Learned estimates of DFT results for possibly hypothetical materials (not first-principles results)

ML-HSE gives a (101)-oriented Li₃InTe₃ surface in Cmc2₁, orthorhombic (from the bulk band edges) an ionization potential (IP) of 5.78 eV. ML-HSE gives the (021) surface of FeNbO4 in P21212 (from the bulk band edges) an ionization potential (IP) of 8.50 eV. ML-HSE predicts that the (0001) surface of Nd2Cd6S9 in P31m (from the bulk band edges) (remark: 4f levels left out) has an ionization potential (IP) of 6.49 eV. ML-r²SCAN+rVV10 gives a (110)-oriented C₉H₇BrZnN₃O₂ surface in P1̄, triclinic (from the bulk band edges) an ionization potential (IP) of 6.35 eV. ML-HSE gives a (022̄1)-oriented cadmium diphosphide surface in R3, rhombohedral (from the bulk band edges) an ionization potential (IP) of 5.35 eV. ML-r²SCAN predicts that a (100)-oriented Ge₇MoTe₁₆ surface in I4̄, tetragonal (from the bulk band edges) has an ionization potential (IP) of 5.00 eV. ML-r²SCAN+rVV10 gives a (010)-oriented TlMnScTe₃ surface in C2/m, monoclinic (from the bulk band edges) an ionization potential (IP) of 4.98 eV. ML-HSE gives a (101)-oriented RbLi(NO₃)₂ surface in P4̄2₁m, tetragonal (from the bulk band edges) an ionization potential (IP) of 7.66 eV. ML-r²SCAN predicts that a (331)-oriented Na₂OsF₇ surface in Fd3̄m, cubic (from the bulk band edges) has an ionization potential (IP) of 7.58 eV. ML-r²SCAN+rVV10 gives a (010)-oriented Gd₂(BO₃)F₃ surface in Cmme, orthorhombic (from the bulk band edges) an ionization potential (IP) of 7.72 eV. ML-HSE predicts that a (001)-oriented SrTa₂O(PO₄)₂ surface in Pnma, orthorhombic (from the bulk band edges) has an ionization potential (IP) of 5.33 eV. ML-HSE predicts that the (21-31) surface of Pd2GeO4 in R-3 (from the bulk band edges) has an ionization potential (IP) of 6.75 eV.